ML estimates for real and hypothetical materials.

Sc3PtIn3Sn2 [P-62m] was studied in ML-r2SCAN, where its compression modulus equals 82 GPa.
ZrCuSn$_{2}$ [No. 63] was studied in ML-r2SCAN, where its compression modulus equals 100 GPa.
MnCo2In2 [Immm] was studied in ML-r2SCAN, where its compression modulus equals 103 GPa.
Within ML-r2SCAN+rVV10, SnHfF$_{5}$ [No. 14] is found to have a compression modulus of 37 GPa.
Ra$_{2}$NiZnO$_{6}$ [No. 166] was studied in ML-r2SCAN+U, where its compression modulus equals 105 GPa.
Within ML-r2SCAN, Ruddlesden–Popper Li$_{2}$SrTa$_{2}$O$_{7}$ [No. 139] is found to have a compression modulus of 132 GPa.
YZn$_{2}$ [No. 141] was studied in ML-PBEsol, where its compression modulus equals 74 GPa.
Within ML-r2SCAN+rVV10, CaAuZn [No. 62] is found to have a compression modulus of 70 GPa.
Mn$_{2}$ZnGa$_{2}$ [No. 12] was studied in ML-r2SCAN, where its compression modulus equals 84 GPa.
Within ML-r2SCAN, Zr$_{3}$SnRh$_{2}$ [No. 47] is found to have a compression modulus of 140 GPa.
Within ML-r2SCAN, TbFeSi$_{2}$ [No. 11] is found to have a compression modulus of 120 GPa.
IrO(SeO$_{4}$) [No. 15] was studied in ML-r2SCAN, where its compression modulus equals 75 GPa.
K$_{2}$LiRhF$_{6}$ [No. 225] was studied in ML-r2SCAN, where its compression modulus equals 53 GPa.
YNbCo$_{4}$B$_{4}$ [No. 123] was studied in ML-r2SCAN, where its compression modulus equals 212 GPa.
Ac$_{2}$SnTe [No. 141] was studied in ML-r2SCAN, where its compression modulus equals 46 GPa.
anhydrous potassium alum [No. 5] was studied in ML-r2SCAN, where its compression modulus equals 24 GPa.